# Values estimated by a neural network for materials that may not exist (not calculations)

1. Th2Fe12P7 (P-6): ML-r²SCAN K/μ 1.43
2. tetragonal Sc₃Ge₂W₇O₂₃ (P4/ncc): ML-r²SCAN+U K/μ 2.12